Surrogate-model predictions

a P4132 Nb3Al2C(100)/P4/nmm ZrSiS(001) junction was studied in ML-predicted r2SCAN+rVV10, where its interfacial work of separation equals 1.81 J/m2.
a P-62m SrP(10-10)/P4/nmm LaSF(001) junction was studied in ML-predicted r2SCAN+rVV10, where its interfacial work of separation equals 0.92 J/m2.
Within ML-predicted r2SCAN+rVV10, a Pnma IrGe(001)/Fm-3m Ag(111) junction is found to have an interfacial work of separation of 2.06 J/m2.
a film of Pt(111) on Ti-terminated Ti2AlN(0001) was studied in ML-predicted r2SCAN+rVV10 (remark: this method has passed no lab check, and failed one on pairs that react), where its interfacial work of separation equals 6.56 J/m2.
a P-3m1 Ge2Sb2Te5(0001)/I41/amd TiO2(101) junction was studied in ML-predicted r2SCAN+rVV10, where its interfacial work of separation equals 0.27 J/m2.
a Fm-3m TiN(100)/R-3m KLaS2(10-14) junction was studied in ML-predicted r2SCAN+rVV10 (remark: this method failed a lab check: work of separation), where its interfacial work of separation equals 0.6 J/m2.
Within ML-predicted r2SCAN+rVV10, a R-3c LaAlO3(10-14)/Pm-3m K3OI(100) junction is found to have an interfacial work of separation of 1.14 J/m2.
Within ML-predicted r2SCAN+rVV10, Pm-3m CoAl(110) on P63mc InN(11-20) (remark: this method failed a lab check: work of separation) is found to have an interfacial work of separation of 2.27 J/m2.
Within ML-predicted r2SCAN+rVV10, Pnnm FeP2(010) on C2/m Ca3V2O8(100) is found to have an interfacial work of separation of 0.64 J/m2.
a Pna21 LiB3O5(100)/Fd-3m Ag2MoO4(110) junction was studied in ML-predicted r2SCAN+rVV10, where its interfacial work of separation equals 0.8 J/m2.
a P4/mmm FePt(100)/P4/mmm MnIr(110) junction was studied in ML-predicted r2SCAN+rVV10, where its interfacial work of separation equals 4.56 J/m2.
a Fm-3m TiN(100)/R-3m NiCl2(0001) junction was studied in ML-predicted r2SCAN+rVV10 (remark: this method failed a lab check: work of separation), where its interfacial work of separation equals 0.6 J/m2.